# A fitted model's guesses for possibly hypothetical materials (not calculations)

| Crystal | Symmetry | Functional | rms Fermi velocity ⟨v_F²⟩^(1/2) [×10⁵ m/s] |
|---|---|---|---|
| K₂AgAu | Pmma, no. 51 | ML-r²SCAN+rVV10 | 5.97 |